Estimates from a network trained on simulations (not calculations):

With ML-r²SCAN, we obtain for Co in Pd at 650 K a free energy of segregation to grain boundaries of -0.17 eV.
With ML-r²SCAN, we obtain for Cu$_7$Sc$_6$ (space group R-3m, no. 166) a shear modulus of 37.9 GPa.
With ML-r²SCAN, we obtain for amorphous SiO2/HfO2 with an oxide layer of 75% Th and 25% Sn (remark: a learned potential made the glass; this method failed a lab check; the HfO2 is largely crystalline) a threshold shift of -0.326 V.
Calculations on amorphous Nb$_8$Ge$_{36}$Se$_{51}$S$_5$ (at.%) with ML-r²SCAN+rVV10 (remark: a learned potential made the glass) yield a Young's modulus of 26.1 GPa.
With ML-r²SCAN and r²SCAN+rVV10, we obtain for Tb$_2$SrS$_4$ (space group Pnma, no. 62) a static dielectric constant of 15.3.
Calculations on amorphous (Nb$_2$O$_5$)$_{0.51}$(Al$_2$O$_3$)$_{0.49}$ with ML-r²SCAN+rVV10 (remark: a learned potential made the glass) yield a formation energy of -3.00 eV/atom.
With an ML model of a dielectric-dependent hybrid+SOC, we obtain for the junction between LaYO$_3$ and BaZr$_x$Sn$_{1-x}$O$_3$ (x = 0.25) on La$_{0.5}$Y$_{0.5}$ScO$_3$(001) (remark: this method failed a lab check) a hole barrier from the first layer into the second of 0.63 eV.
With an ML model of the study of a defect (r²SCAN, against HSE06's band edges), we obtain for a Zn-on-In substitution in AlInP$_2$ (space group P-4m2, no. 115) (remark: further charges may be stable) a defect's formation energy in mid-gap, under the growth that favours it of -0.01 eV.
With ML-r²SCAN+rVV10, we obtain for La$_2$ZnTeSe$_3$ (space group P1, no. 1) a shear modulus of 23.6 GPa.
Calculations on C$_8$H$_3$IO$_4$Zn (space group P2$_1$/c, no. 14) with ML-r²SCAN+rVV10 yield an electron effective mass of 6.5 m_e.
With ML-r²SCAN, we obtain for the (10-12) surface of Cu6AuZn (space group P-6m2) a surface energy of 1.48 J/m2.
With ML-HSE, we obtain for a Br-on-Se substitution in MgSe$_2$ (space group Pa-3, no. 205) (remark: further charges may be stable) a transition level above valence band (0/-1) of 1.40 eV.
Calculations on NpYBa$_2$O$_6$ (space group I4/m, no. 87) (absolute temperature 300 K) with ML-r²SCAN yield an isotopically pure lattice thermal conductivity of 1.85 W/(m K).
With ML-r²SCAN with hybrid band edges, we obtain for the Pr$_2$Sr$_2$O$_5$/GaN insulator-semiconductor interface (remark: a learned potential made the glass; this method failed a lab check; 4f levels left out) an electron barrier of 1.25 eV.
With an ML model of a dielectric-dependent hybrid+SOC, we obtain for the junction between β-(Al$_x$Ga$_{1-x}$)$_2$O$_3$ (x = 0.375) and β-(Al$_x$In$_{1-x}$)$_2$O$_3$ (x = 0.75) on β-In$_2$Te$_3$(001) (remark: this method failed a lab check) a hole barrier from the first layer into the second of 0.32 eV.
With ML-r²SCAN, we obtain for amorphous Fe$_{52}$W$_{28}$B$_{20}$ (at.%) (remark: a learned potential made the glass) a formation energy of 0.15 eV/atom.
With ML-r²SCAN, we obtain for Cd$_{14}$Ac$_2$Si$_3$Te$_{16}$S$_7$ (space group P6$_3$mc, no. 186) an electronic permittivity of 6.97.
With ML-r²SCAN+rVV10, we obtain for the (112) surface of CsHg3Pb (space group Cmcm) a work function of 3.27 eV.
With ML-r²SCAN, we obtain for the dilute limit of Bi doping in metallic silver (space group P6$_3$/mmc, no. 194) a heat of solution from its element of 0.52 eV.
With ML-r²SCAN, we obtain for amorphous (SrO)$_{0.844}$(B$_2$O$_3$)$_{0.111}$(MgO)$_{0.044}$ (remark: a learned potential made the glass) a static dielectric constant of 12.3.
With ML-r²SCAN on a learned potential's paths, we obtain for Au interstitial migration in gold (space group P6$_3$/mmc, no. 194) (path: the easiest) a migration barrier of 0.16 eV.
Calculations on Ag(001) on La$_2$SiO$_5$(−101) with ML-r²SCAN+rVV10 with HSE06 band edges yield an electron barrier of 2.81 eV.
Calculations on the (110) surface of CrBiO$_4$F (space group C2/m, no. 12) with ML-r²SCAN yield a surface energy of 0.23 J/m2.
With ML-r²SCAN with hybrid band edges, we obtain for the Ta$_{0.8}$Zr$_{0.2}$N$_{1.6}$/Si insulator-semiconductor interface (remark: a learned potential made the glass; this method failed a lab check) an electron barrier of 0.19 eV.
Calculations on Te$_9$H$_7$FO$_4$ (space group P-1, no. 2) with ML-r²SCAN+rVV10 yield a hole mass of 0.94 m_e.
With ML-HSE, we obtain for Pb$_2$PdNaF$_{11}$ (space group C2/m, no. 12) an electronic permittivity of 2.57.
With ML-r²SCAN+rVV10, we obtain for a neutral vacant Sn site in Sn$_2$TiMg$_2$Se$_8$ (space group P2$_1$2$_1$2$_1$, no. 19) (Sn-rich growth conditions) a formation energy of 2.69 eV.
With ML-r²SCAN, we obtain for Pt$_6$Fe$_{10}$C (space group C2/m, no. 12) a formation energy of -0.16 eV/atom.
Calculations on the (100) surface of Ca$_2$AgLa (space group P4/mmm, no. 123) with ML-r²SCAN yield a work function of 2.81 eV.
Calculations on ZnO(10-10) covered by VNi$_2$Ga with ML-r²SCAN with HSE06 band edges (remark: this method failed a lab check) yield an electron barrier of -0.18 eV.
Calculations on the H interstitial in GaInAg$_2$Te$_2$Se$_2$ (space group C2, no. 5) with an ML model of the study of a defect (r²SCAN+rVV10, against HSE06's band edges) (remark: further charges may be stable) yield a defect's formation energy in mid-gap, under the growth that favours it of 1.46 eV.
With ML-r²SCAN+rVV10 with HSE06 band edges, we obtain for Dy(10-10) [P6$_3$/mmc] on top of Sb$_2$Se$_3$(100) [Pnma] (remark: this method failed a lab check; 4f levels left out) an electron barrier of 0.40 eV.